C13H9FeN5O5 in C2/c | ML-r²SCAN+rVV10 shifted to the HSE06 gap | onset of direct absorption at 1 per μm: 2.1 eV
ZnNi3(As2O7)2 in P21/c | ML-r²SCAN+U shifted to the HSE06 gap | onset of direct absorption at 1 per μm: 4.7 eV
Mn2H7N3O in P-1 | ML-r²SCAN+rVV10 shifted to the HSE06 gap | onset of direct absorption at 1 per μm: 3.1 eV
Tl2Ag2Hf3Se8 in F-43m | ML-r²SCAN+rVV10 shifted to the HSE06 gap | onset of direct absorption at 1 per μm: 1.7 eV
PuCd2FeF11 in P1 | ML-r²SCAN+U shifted to the HSE06 gap | onset of direct absorption at 1 per μm: 4.1 eV
Cs2AgVSe4 in Fddd | ML-r²SCAN+rVV10 shifted to the HSE06 gap | onset of direct absorption at 1 per μm: 2.2 eV
AgYSeS in R3m | ML-r²SCAN shifted to the HSE06 gap | onset of direct absorption at 1 per μm: 3.1 eV
K4Zn2SiGe in Cmcm | ML-r²SCAN shifted to the HSE06 gap | onset of direct absorption at 1 per μm: 1.3 eV
GaPOS3 in P1 | ML-r²SCAN shifted to the HSE06 gap | onset of direct absorption at 1 per μm: 4.4 eV
Ba4MgSi2P6 in Fddd | ML-r²SCAN shifted to the HSE06 gap | onset of direct absorption at 1 per μm: 1.8 eV
Na2CeI6 in R-3 | ML-r²SCAN+rVV10 shifted to the HSE06 gap | onset of direct absorption at 1 per μm: 2.2 eV
Tl24H18N10O10 in P-1 | ML-r²SCAN+rVV10 shifted to the HSE06 gap | onset of direct absorption at 1 per μm: 2.1 eV
Ag2ZnAuF6 in P-1 | ML-r²SCAN shifted to the HSE06 gap | onset of direct absorption at 1 per μm: 2.6 eV
SrCO3·H2O in Cmcm | ML-r²SCAN+rVV10 shifted to the HSE06 gap | onset of direct absorption at 1 per μm: 7.2 eV
Pr2PoS2 in P-3m1 | ML-r²SCAN+rVV10 shifted to the HSE06 gap | onset of direct absorption at 1 per μm: 2.6 eV
Y2TaO4(PO4) in I-4m2 | ML-r²SCAN shifted to the HSE06 gap | onset of direct absorption at 1 per μm: 6.4 eV
Au2SnBr8 in C2/m | ML-r²SCAN shifted to the HSE06 gap | onset of direct absorption at 1 per μm: 1.9 eV
Sr2HgF6 in Immm | ML-r²SCAN shifted to the HSE06 gap | onset of direct absorption at 1 per μm: 5.7 eV
Cd3B2SeS5 in R3 | ML-r²SCAN shifted to the HSE06 gap | onset of direct absorption at 1 per μm: 3.3 eV
FrGaVF6 in Imma | ML-r²SCAN+U shifted to the HSE06 gap | onset of direct absorption at 1 per μm: 3.7 eV
GeGa2As3 in C2/m | ML-r²SCAN+rVV10 shifted to the HSE06 gap | onset of direct absorption at 1 per μm: 1.4 eV
PdAlSbTe4 in I-4 | ML-r²SCAN+rVV10 shifted to the HSE06 gap | onset of direct absorption at 1 per μm: 1.1 eV
Pb9H14O4S in P-1 | ML-r²SCAN+rVV10 shifted to the HSE06 gap | onset of direct absorption at 1 per μm: 2.7 eV
C10H8MnN6O4Cr2 in P-1 | ML-r²SCAN+rVV10 shifted to the HSE06 gap | onset of direct absorption at 1 per μm: 2.8 eV
B7Fe3Ge3O21 in Cm | ML-r²SCAN+U shifted to the HSE06 gap | onset of direct absorption at 1 per μm: 3.7 eV
KSmP4O12 in P21/c | ML-r²SCAN shifted to the HSE06 gap | onset of direct absorption at 1 per μm: 8.1 eV
K4Ni3MnO8 in C2/m | ML-r²SCAN+U shifted to the HSE06 gap | onset of direct absorption at 1 per μm: 2.3 eV
KCsGa2Cl8 in R-3 | ML-r²SCAN shifted to the HSE06 gap + SOC | onset of direct absorption at 1 per μm: 6.0 eV
RbScAs4O12 in C2/c | ML-r²SCAN shifted to the HSE06 gap | onset of direct absorption at 1 per μm: 5.8 eV
NH4AlBr4 in Cmcm | ML-r²SCAN+rVV10 shifted to the HSE06 gap | onset of direct absorption at 1 per μm: 5.5 eV
K3Na2LiZn3Se6 in I-4m2 | ML-r²SCAN shifted to the HSE06 gap | onset of direct absorption at 1 per μm: 2.7 eV
CsRbTcF6 in P-31c | ML-r²SCAN shifted to the HSE06 gap | onset of direct absorption at 1 per μm: 6.4 eV